Estimates, from a fitted model

# ML-estimated band gap [electron volts]
Si0.97Ge0.03 is 1.08
Cs0.02Ag0.98ZnBiO3 is 2.14
TmLiCs2I6 is 4.21
Na3GeP2 is 1.55
Tl2SeBr6 (P4/mnc) is 2.07
BiCu2TaS4 is 1.96
Dy2GeS5 is 2.30
Sr0.46Eu1.54GeSe4 is 1.76
Mg2GaNdO5 is 5.07
CaY2O4 is 5.65
Sr10P6Se26H2 is 2.27
Na2HfWO6 is 3.51
BaAg2Te2O8 is 2.53
LuAgCs2I6 is 3.47
CaSn0.92Ru0.08O3 is 3.31
SmNb2.75Ta0.25O9 is 3.50